Surrogate-model predictions for possibly hypothetical materials (not first-principles results).

Compound; Space group; Case; Functional; Remark; Result
a-NbLaO₄ on a 1L-WSe₂ substrate; -; -; ML-r2SCAN with hybrid band edges; "a learned potential made the glass; this method failed a lab check"; electron barrier from WSe₂ into NbLaO₄ 1.40 eV
Ru₂CaH₆; P2/c; -; ML-r2SCAN meta-GGA; -; r2SCAN-BTE orientationally averaged lattice thermal conductivity at 300 K in the isotopically pure limit 4.8 W/(m·K)
Al₃W₂Y₄C₃(310) surface; C2/c; -; ML-r2SCAN meta-GGA; -; energy of oxygen adsorption with the regularized-restored SCAN (r²SCAN) functional -3.14 eV
Cs₂S; Fm3̄m; -; ML-r2SCANh; -; heat of formation -1.23 eV/atom
Y₃P(100) surface; I4̄; -; ML-r2SCAN meta-GGA; -; work function 2.96 eV
Pt₂CoS₄; Imma; -; ML-r2SCAN meta-GGA; -; estimated energy gap 0.00 eV
NaLaTiO4; P4/nmm; (100) surface, from the bulk band edges; ML-HSE06 hybrid DFT; -; IP 5.77 eV
K3Rh2I9; P63/mmc; -; ML-HSE06 hybrid DFT; -; estimated energy gap 1.79 eV
CoCs₃I₅(100) surface; I4/mcm; from the bulk band edges; ML-r2SCAN+U+rVV10; -; IP 5.58 eV
CrLiNaO₄; Cmcm; -; ML-r2SCAN+U; -; estimated energy gap 2.94 eV
Ba₆Si₇Te₄Pb₁₂Se₇; P3̄1m; -; ML-r2SCAN and r2SCAN+rVV10; -; static ε_r 28.9
β-Al₀.₇₅In₀.₂₅GaO₃/β-Al₀.₅In₀.₂₅Ga₁.₂₅O₃ heterostructure on β-AlGaO₃(2̄01); -; -; an ML model of a dielectric-dependent hybrid + SOC; this method failed a lab check; electron barrier from β-Al₀.₇₅In₀.₂₅GaO₃ into β-Al₀.₅In₀.₂₅Ga₁.₂₅O₃ -0.25 eV